Predictions of a model fitted to DFT for real and hypothetical materials (not calculations)

With ML-r2SCAN+rVV10 with HSE06 band edges, we obtain for P4/mmm Ba2Nb5O9(001) on R-3m B(11-20), fit 2 (remark: this method failed a lab check) a p-type barrier height of 0.26 eV.
With ML-r2SCAN+rVV10 with HSE06 band edges, we obtain for a cubic TaN(100) contact to cubic Tm(111) (remark: this method failed a lab check; 4f levels left out) a p-type barrier height of 0.85 eV.
Calculations on an orthorhombic Pd3B(010) contact to monoclinic Ba2ZnO3(010) with ML-r2SCAN+rVV10 with HSE06 band edges (remark: this method failed a lab check) yield a p-type barrier height of 1.79 eV.
Calculations on an orthorhombic Pd2B(010) contact to orthorhombic Nd2S3(100) with ML-r2SCAN+rVV10 with HSE06 band edges (remark: this method failed a lab check; 4f levels left out) yield a p-type barrier height of 1.55 eV.
With ML-r2SCAN+rVV10 with HSE06 band edges, we obtain for Pnnm PtGe2(101) on P-4m2 CdZnTe2(112) [zincblende (110)] (remark: this method failed a lab check) a p-type barrier height of 0.67 eV.
Calculations on P63/mmc Os(0001) on F-43m ZnS(110) with ML-r2SCAN+rVV10 with HSE06 band edges (remark: this method failed a lab check) yield a p-type barrier height of 2.43 eV.
Calculations on Pm-3m VRh3(100) on Fd-3m ZnGa2O4(111) with ML-r2SCAN+rVV10 with HSE06 band edges (remark: this method failed a lab check) yield a p-type barrier height of 4.21 eV.
With ML-r2SCAN+rVV10 with HSE06 band edges, we obtain for a cubic PrPt2(111) contact to tetragonal InGaSb2(100) [zincblende (110)] (remark: this method failed a lab check; 4f levels left out) a p-type barrier height of 0.09 eV.
Calculations on a tetragonal IrO2(100) contact to orthorhombic LaGaO3(100) with ML-r2SCAN+rVV10 with HSE06 band edges (remark: this method failed a lab check) yield a p-type barrier height of 2.82 eV.
With ML-r2SCAN+rVV10 with HSE06 band edges, we obtain for Pm-3m VRh3(100) on Pnma GeS(100), fit 2 (remark: this method failed a lab check) a p-type barrier height of 1.09 eV.
With ML-r2SCAN+rVV10 with HSE06 band edges, we obtain for a tetragonal FePt(001) contact to orthorhombic SrCaSn(100) (remark: this method failed a lab check) a p-type barrier height of 0.33 eV.
Calculations on a tetragonal IrO2(110) contact to cubic C(111) with ML-r2SCAN+rVV10 with HSE06 band edges (remark: this method failed a lab check) yield a p-type barrier height of 1.32 eV.
With ML-r2SCAN+rVV10 with HSE06 band edges, we obtain for a cubic TiC(100) contact to cubic RbCaF3(100) (remark: this method failed a lab check) a p-type barrier height of 5.72 eV.
With ML-r2SCAN+rVV10 with HSE06 band edges, we obtain for a tetragonal TiAl3(112) contact to rhombohedral KLaTe2(10-14) (remark: this method failed a lab check) a p-type barrier height of 1.35 eV.
Calculations on a cubic Al(111) contact to orthorhombic PbZrO3(011) with ML-r2SCAN+rVV10 with HSE06 band edges (remark: this method failed a lab check) yield a p-type barrier height of 2.77 eV.
Calculations on a cubic FeRh(110) contact to cubic SrO(100) with ML-r2SCAN+rVV10 with HSE06 band edges (remark: this method failed a lab check) yield a p-type barrier height of 2.85 eV.
With ML-r2SCAN+rVV10 with HSE06 band edges, we obtain for Im-3m Fe(100) on Fm-3m SrO(100) (remark: this method failed a lab check) a p-type barrier height of 3.72 eV.
With ML-r2SCAN+rVV10 with HSE06 band edges, we obtain for a TiSi2(001) (Fddd) contact to trigonal SnS2(0001) (remark: this method failed a lab check) a p-type barrier height of 1.73 eV.
With ML-r2SCAN+rVV10 with HSE06 band edges, we obtain for a cubic VH2(111) contact to tetragonal AgAlSe2(101) (remark: this method failed a lab check) a p-type barrier height of 1.44 eV.
Calculations on a cubic CoSi2(111) contact to cubic PbS(100) with ML-r2SCAN+rVV10 with HSE06 band edges (remark: this method failed a lab check) yield a p-type barrier height of 0.31 eV.
Calculations on a trigonal HfTe2(0001) contact to trigonal CaIr2P2(10-10) with ML-r2SCAN+rVV10 with HSE06 band edges (remark: this method failed a lab check) yield a p-type barrier height of 0.03 eV.
With ML-r2SCAN+rVV10 with HSE06 band edges, we obtain for Fm-3m Ag(111) on Pnma GeS(100), fit 2 (remark: this method failed a lab check) a p-type barrier height of 1.01 eV.
With ML-r2SCAN+rVV10 with HSE06 band edges, we obtain for Im-3m Nb(100) on Fm-3m PbPo(100) (remark: this method failed a lab check) a p-type barrier height of 0.26 eV.
Calculations on I-4 Ni3P(110) on F-43m BeS(110) with ML-r2SCAN+rVV10 with HSE06 band edges (remark: this method failed a lab check) yield a p-type barrier height of 2.33 eV.
With ML-r2SCAN+rVV10 with HSE06 band edges, we obtain for a cubic PrB6(111) contact to cubic CeO2(111) (remark: this method failed a lab check; 4f levels left out) a p-type barrier height of 2.76 eV.
With ML-r2SCAN+rVV10 with HSE06 band edges, we obtain for an orthorhombic Ta3S2(010) contact to monoclinic Y2SiO5(11-1) (remark: this method failed a lab check) a p-type barrier height of 2.92 eV.
Calculations on a cubic NbN(100) contact to monoclinic Bi2Se3O10(11-1) with ML-r2SCAN+rVV10 with HSE06 band edges (remark: this method failed a lab check) yield a p-type barrier height of 3.80 eV.
Calculations on a cubic Cu(100) contact to tetragonal SnO2(110) with ML-r2SCAN+rVV10 with HSE06 band edges (remark: this method failed a lab check) yield a p-type barrier height of 2.99 eV.
With ML-r2SCAN+rVV10 with HSE06 band edges, we obtain for a cubic NdMg2(111) contact to orthorhombic Bi2S3(100) (remark: this method failed a lab check; 4f levels left out) a p-type barrier height of 1.75 eV.
Calculations on a tetragonal MnPt(001) contact to monoclinic Ba2TiO4(10-1) with ML-r2SCAN+rVV10 with HSE06 band edges (remark: this method failed a lab check) yield a p-type barrier height of 3.79 eV.
With ML-r2SCAN+rVV10 with HSE06 band edges, we obtain for a cubic Ca(110) contact to tetragonal SnO2(100) (remark: this method failed a lab check) a p-type barrier height of 3.54 eV.
Calculations on P213 CoSi(100) on Pa-3 RuTe2(100) with ML-r2SCAN+rVV10 with HSE06 band edges (remark: this method failed a lab check) yield a p-type barrier height of 1.07 eV.